# Surrogate-model predictions for possibly hypothetical materials (not simulated directly)

[ML-DD-RSH-CAM] Ac2O2Se (P-3m1, No. 164), O vacancy (remark: further charges may be stable): transition level above valence band (+1/0) = 3.19 eV